Estimated by a model fitted to DFT

## wurtzite GaN (space group P63mc), Ag on Ga's site next to Si on Ga's site
surrogate HSE06 results
binding energy of the complex ((Ag_Ga–Si_Ga)[+] from Ag_Ga[0] + Si_Ga[+], isolated defects minus complex): 0.34 eV

## diamond (carbon), P-H pair (P_C–Hᵢ)
surrogate HSE06 results
binding energy of the complex ((P_C–Hᵢ)[2+] from P_C[+] + Hᵢ[+], isolated defects minus complex): -1.22 eV

## monoclinic ordered Hf₀.₅Zr₀.₅O₂ (space group No. 7), Be-Zn pair (Be_Zr–Zn_Hf), ordered alloy
surrogate HSE06 results
binding energy of the complex (neutral defects, isolated defects minus complex): 1.62 eV

## zinc-blende ZnS, Cd-Si pair (Cd_Zn–Si_Zn)
ML-estimated HSE06 results
binding energy of the complex (EF = Ev + Eg/2, isolated defects minus complex): 0.19 eV

## hexagonal lanthanum oxide (space group No. 164), Te-Ti pair (Te_O–Ti_La)
ML-estimated HSE06 results
binding energy of the complex ((Te_O–Ti_La)[3+] from Te_O[2+] + Ti_La[+], isolated defects minus complex): 1.03 eV

## monoclinic hafnium oxide, vacancy-Be pair (V_Hf–Beᵢ)
ML-predicted HSE06 results
binding energy of the complex (n-type limit, EF = Ec, isolated defects minus complex): 1.5 eV

## wurtzite zinc(II) oxide, defect pair of K on the Zn site and Te on the O site
surrogate HSE06 results
binding energy of the complex (p-type limit, EF = Ev, isolated defects minus complex): 2.77 eV

## monoclinic InGaZnO₄ (IGZO) (space group No. 10), Al-Li pair (Al_In–Liᵢ), ordered alloy
estimated HSE06 results
binding energy of the complex ((Al_In–Liᵢ)[+] from Al_In[0] + Liᵢ[+], isolated defects minus complex): 0.14 eV

## 2H-tungsten disulfide, In-Li pair (In_W–Li_W)
surrogate HSE06 results
binding energy of the complex (neutral defects, isolated defects minus complex): 0.89 eV

## rutile TiO2 (space group P42/mnm), In on Ti's site next to Lu on Ti's site
ML-predicted HSE06 results
binding energy of the complex (neutral defects, isolated defects minus complex): 0.44 eV

## diamond cubic silicon, Mn-Mn pair (Mnᵢ–Mnᵢ)
estimated HSE06 results
binding energy of the complex ((Mnᵢ–Mnᵢ)[+] from Mnᵢ[0] + Mnᵢ[+], isolated defects minus complex): 1.04 eV

## θ-alumina (space group No. 12), Ga-Sr pair (Ga_O–Sr_Al)
ML-HSE06 results
binding energy of the complex (p-type limit, EF = Ev, isolated defects minus complex): 2.28 eV

## 4H-silicon carbide (space group No. 186), Se-F pair (Se_Si–Fᵢ)
ML-estimated HSE06 results
binding energy of the complex (EF = Ev + Eg/2, isolated defects minus complex): 1.28 eV

## α-germanium, Nb-Fe pair (Nb_Ge–Feᵢ)
ML-predicted HSE06 results
binding energy of the complex (neutral defects, isolated defects minus complex): 0.62 eV

## antiferrodistortive strontium titanate, Cd-Y pair (Cd_Sr–Y_Sr)
ML-HSE06 results
binding energy of the complex ((Cd_Sr–Y_Sr)[+] from Cd_Sr[0] + Y_Sr[+], isolated defects minus complex): -0.1 eV

## zinc-blende ZnSe (space group F-43m), vacancy of Zn next to interstitial Co
estimated HSE06 results
binding energy of the complex ((V_Zn–Coᵢ)[-] from V_Zn[2-] + Coᵢ[+], isolated defects minus complex): 1.4 eV

## BN (space group F-43m), As on B's site next to Mg on B's site
surrogate HSE06 results
binding energy of the complex (n-type limit, EF = Ec, isolated defects minus complex): 0.28 eV

## hafnon (hafnium silicate), Ga-Nb pair (Ga_Si–Nb_Si)
ML-HSE06 results
binding energy of the complex ((Ga_Si–Nb_Si)[+] from Ga_Si[0] + Nb_Si[+], isolated defects minus complex): 0.17 eV

## rhombohedral LaAlO3 (space group R-3c), B on Al's site next to Lu on La's site
surrogate HSE06 results
binding energy of the complex ((B_Al–Lu_La)[2+] from B_Al[2+] + Lu_La[0], isolated defects minus complex): 0.12 eV

## zinc-blende InP (space group F-43m), Se on P's site next to interstitial Cr
surrogate HSE06 results
binding energy of the complex ((Se_P–Crᵢ)[2+] from Se_P[+] + Crᵢ[+], isolated defects minus complex): -0.33 eV

## bixbyite indium oxide (space group No. 206), I-Sc pair (I_O–Sc_In)
ML-HSE06 results
binding energy of the complex (n-type limit, EF = Ec, isolated defects minus complex): 0.26 eV

## monoclinic zirconia (space group No. 14), F-W pair (F_O–W_Zr)
ML-predicted HSE06 results
binding energy of the complex (neutral defects, isolated defects minus complex): 0.59 eV

## alpha-quartz SiO2 (space group P3221), interstitial Na next to interstitial Na
ML-HSE06 results
binding energy of the complex ((Naᵢ–Naᵢ)[2+] from Naᵢ[+] + Naᵢ[+], isolated defects minus complex): -1.08 eV

## zinc-blende gallium arsenide, Mg-W pair (Mg_Ga–W_Ga)
surrogate HSE06 results
binding energy of the complex ((Mg_Ga–W_Ga)[-] from Mg_Ga[-] + W_Ga[0], isolated defects minus complex): 0.1 eV

## CuAu-type In₀.₅Ga₀.₅As, C-K pair (C_As–K_Ga), ordered alloy
surrogate HSE06 results
binding energy of the complex (neutral defects, isolated defects minus complex): 0.86 eV

## β-gallium oxide, Al-N pair (Al_Ga–N_O)
estimated HSE06 results
binding energy of the complex ((Al_Ga–N_O)[+] from Al_Ga[0] + N_O[+], isolated defects minus complex): -0.15 eV

## alpha-quartz GeO2 (space group P3121), Sr on Ge's site next to interstitial Cl
ML-estimated HSE06 results
binding energy of the complex (n-type limit, EF = Ec, isolated defects minus complex): -0.05 eV

## w-aluminum nitride, P-Fe pair (P_Al–Feᵢ)
surrogate HSE06 results
binding energy of the complex ((P_Al–Feᵢ)[-] from P_Al[-] + Feᵢ[0], isolated defects minus complex): 1.73 eV

## cubic Y2O3 (space group Ia-3), Cd on Y's site next to Mo on Y's site
ML-estimated HSE06 results
binding energy of the complex ((Cd_Y–Mo_Y)[+] from Cd_Y[-] + Mo_Y[2+], isolated defects minus complex): 0.87 eV

## 2H-MoS2 (space group P63/mmc), Ag on Mo's site next to Y on Mo's site
ML-estimated HSE06 results
binding energy of the complex (n-type limit, EF = Ec, isolated defects minus complex): -0.64 eV

## 2H-tungsten diselenide (space group No. 194), C-S pair (C_W–S_Se)
estimated HSE06 results
binding energy of the complex ((C_W–S_Se)[0] from C_W[0] + S_Se[0], isolated defects minus complex): 0.03 eV